Surrogate-model predictions

- ferroelectric orthorhombic HfO₂, copper–lutetium complex (Cuᵢ–Lu_Hf): ML-HSE06 Eb for Lu_Hf′ + Cuᵢ• -> (Lu_Hf–Cuᵢ)× (energy cost of separating the pair) 0.31 eV
- α-quartz GeO₂, silicon–lutetium complex (SiGe–LuGe): ML-predicted HSE06 (remark: shallow levels aren't counted) (0/-1) CTL above the VBM 1.91 eV
- zinc-blende ZnS, pair made of interstitial vanadium and sodium at the zinc position: ML-predicted HSE06 (remark: shallow levels aren't counted) (+1/0) CTL above the VBM 1.85 eV
- InGaZnO₄ (P2/m), hydrogen–cadmium complex (Hᵢ–Cd_Ga), an ordered alloy: surrogate HSE06 (remark: shallow levels aren't counted) (+1/0) CTL above the VBM 0.24 eV
- β-Si₃N₄, chromium–oxygen complex (Crᵢ–O_N): estimated HSE06 Eb for O_N′ + Crᵢ′ -> (O_N–Crᵢ)′′ (energy cost of separating the pair) 2.01 eV
- AlN, beryllium–chlorine complex (Beᵢ–Cl_N): ML-HSE06 Eb for Cl_N•• + Beᵢ× -> (Cl_N–Beᵢ)•• (energy cost of separating the pair) 0.47 eV
- bixbyite In₂O₃ (Ia-3), oxygen–sulfur complex (Oᵢ–S_O): surrogate HSE06 (remark: shallow levels aren't counted) (+5/+2) CTL above the VBM 0.91 eV
- bixbyite Y₂O₃, interstitial manganese (Mnᵢ) diffusion, 4+ charge state: ML-r2SCAN migration barrier 1.63 eV
- c-BN, carbon–chlorine complex (Cᵢ–Cl_N): ML-predicted HSE06 Eb for Cl_N• + Cᵢ′′ -> (Cl_N–Cᵢ)′ (energy cost of separating the pair) 3.95 eV
- ordered Hf₀.₅Zr₀.₅O₂ (Pc), beryllium–silicon complex (Beᵢ–Si_O), an ordered alloy: ML-predicted HSE06 Eb for neutral pair from neutral constituents (energy cost of separating the pair) 3.81 eV
- ZnTe, hafnium–beryllium complex (HfZn–BeZn): ML-HSE06 Eb for neutral pair from neutral constituents (energy cost of separating the pair) 0.17 eV
- ZnSe (F-43m), C migration by the interstitial mechanism, zinc-blende, charge 0: ML-r2SCAN migration barrier 0.94 eV
- diamond cubic Si (Fd-3m), interstitial Co next to interstitial Li: surrogate HSE06 Eb for Fermi level in the middle of the gap (energy cost of separating the pair) -0.28 eV
- GaAs, selenium–molybdenum complex (SeAs–MoGa): ML-estimated HSE06 (remark: shallow levels aren't counted) (+2/+1) CTL below the CBM 1.01 eV
- 4H-SiC (P6₃mc), rhenium–nitrogen complex (ReC–NC): ML-HSE06 (remark: shallow levels aren't counted) (0/-1) CTL above the VBM 3.14 eV
- wurtzite BeO (P6₃mc), nickel–cadmium complex (NiBe–CdBe): estimated HSE06 (remark: shallow levels aren't counted) (+1/0) CTL below the CBM 8.12 eV
- 2H-MoS₂, sodium–rhenium complex (Naᵢ–Re_Mo): ML-HSE06 Eb for Re_Mo• + Naᵢ• -> (Re_Mo–Naᵢ)•• (energy cost of separating the pair) -0.52 eV
- Y3Al5O12 (Ia-3d), C migration by the vacancy mechanism, garnet, on O's site, paired with a vacancy of O, charge 0: ML-estimated HSE06 migration barrier 2.09 eV
- θ-Al₂O₃, interstitial phosphorus (Pᵢ) diffusion, 3+ charge state: surrogate r2SCAN migration barrier 1.88 eV
- A-type La₂O₃, vacancy–tantalum complex (VLa–TaLa): surrogate HSE06 (remark: shallow levels aren't counted) (-1/-2) CTL above the VBM 4.73 eV
- beta-Ga₂O₃ (C2/m), copper–tin complex (Cuᵢ–Sn_Ga): ML-HSE06 Eb for Sn_Ga• + Cuᵢ•• -> (Sn_Ga–Cuᵢ)••• (energy cost of separating the pair) -0.85 eV
- zinc-blende SiGe (F-43m), Mg on Ge's site next to P on Si's site, an ordered alloy: estimated HSE06 Eb for Mg_Ge′′ + P_Si• -> (Mg_Ge–P_Si)′ (energy cost of separating the pair) 1.23 eV
- alpha-quartz SiO₂, potassium–gallium complex (KSi–GaSi): estimated HSE06 Eb for Ga_Si′ + K_Si′′ -> (Ga_Si–K_Si)′′′ (energy cost of separating the pair) -0.72 eV
- zircon-type HfSiO₄, potassium–indium complex (Kᵢ–In_Si): surrogate HSE06 (remark: shallow levels aren't counted) (0/-2) CTL above the VBM 6.27 eV